{"formula": "Ta3Pt on amorphous Al2O3 with 4.5 O/nm² between them", "xc": "ML-r2SCAN", "remark": "a learned potential made the glass; this method failed a lab check", "effective work function [eV]": 4.22}
{"formula": "tetragonal MoNi3Pt4", "sg": "I4/mmm", "xc": "ML-r2SCAN", "estimated band gap [eV]": 0.00}
{"formula": "monoclinic Al2In6S3Se9", "sg": "Cc", "xc": "ML-r2SCANh", "static permittivity": 10.1}
{"formula": "triclinic Au3F15HgSr2", "sg": "P-1", "xc": "ML-r2SCAN", "remark": "without LO-TO splitting", "top optical phonon [cm-1]": 593}
{"formula": "amorphous Rh2Zr2Se7 deposited on GaN", "xc": "ML-r2SCAN with hybrid band edges", "remark": "a learned potential made the glass; this method failed a lab check", "electron barrier [eV]": 0.66}
{"formula": "non-crystalline 60.6In2O3–22.9Y2O3–16.5SiO2 (mol%)", "xc": "ML-r2SCAN+rVV10", "remark": "a learned potential made the glass", "Young's modulus [GPa]": 104}
{"formula": "triclinic CdS4SnTl2", "sg": "P1", "xc": "ML-HSE06", "estimated band gap [eV]": 2.01}
{"formula": "triclinic Ga3N3OZn", "sg": "P1", "case": "C_N", "xc": "ML-HSE06", "remark": "further charges may be stable", "transition level above valence band (0/-1) [eV]": 0.80}
{"formula": "LiCl(100)/BaO(100) heterojunction", "xc": "ML-r2SCAN+rVV10 with HSE06 band edges", "valence offset (film less substrate) [eV]": -2.11}
{"formula": "tetragonal Ni3SiSnTiZn", "sg": "P4_2/m", "xc": "ML-r2SCAN", "plasma frequency [eV]": 2.87}
{"formula": "NaSrCu", "sg": "P-3m1", "xc": "ML-r2SCAN, quasi-harmonic to first order", "mean linear thermal expansion at 300 K by r2SCAN [10⁻⁶/K]": 25.9}
{"formula": "non-crystalline Zr13Se49Te38", "xc": "ML-r2SCAN+rVV10", "remark": "a learned potential made the glass", "density [g/cm³]": 5.08}
{"formula": "PbSe(110)/AgAlTe2(110) heterojunction", "xc": "ML-r2SCAN+rVV10 with HSE06 band edges", "valence offset (film less substrate) [eV]": 0.08}
{"formula": "triclinic ScSeTe3Y", "sg": "P-1", "xc": "ML-r2SCAN", "electronic permittivity": 12.1}
{"formula": "monoclinic EuI2O6", "sg": "C2/c", "case": "(201) slab", "xc": "ML-r2SCAN", "surface energy [J/m2]": 0.29}
{"formula": "cubic GaNbOs2", "sg": "Fm-3m", "xc": "ML-r2SCAN", "estimated band gap [eV]": 0.00}
{"formula": "Si0.84375Ge0.15625/Ge, coherently strained to (001)-oriented Si0.25Ge0.75", "xc": "ML-HSE06+SOC", "remark": "this method failed a lab check", "hole barrier from the first layer into the second [eV]": -0.58}
{"formula": "monoclinic La2Rb2S6Zr", "sg": "C2/m", "xc": "ML-HSE06", "estimated band gap [eV]": 3.08}
{"formula": "ZnCl2(010)/t-HfO2(001) heterojunction", "xc": "ML-r2SCAN+rVV10 with HSE06 band edges", "valence offset (film less substrate) [eV]": 0.49}
{"formula": "tetragonal Nb3Se2", "sg": "I4/mmm", "xc": "ML-r2SCAN+rVV10", "remark": "without LO-TO splitting", "top optical phonon [cm-1]": 285}
{"formula": "tetragonal Ag2BeSiTe4", "sg": "I-42m", "xc": "ML-HSE06", "estimated band gap [eV]": 0.78}
{"formula": "monoclinic Ac4N2SSe2", "sg": "C2/m", "case": "(001) slab, from the bulk band edges", "xc": "ML-HSE06", "ionization energy [eV]": 5.25}
{"formula": "BaHf0.75Ti0.25O3/Ba0.5Pb0.5Hf0.5Ti0.5O3 on LaYO3(001)", "xc": "an ML model of a dielectric-dependent hybrid+SOC", "remark": "this method failed a lab check", "hole barrier from the first layer into the second [eV]": -0.51}
{"formula": "FeSe2(010)/TaN(11-20) [P-6m2] interface", "xc": "ML-r2SCAN+rVV10", "remark": "this method failed a lab check", "work of separation [J/m²]": 2.53}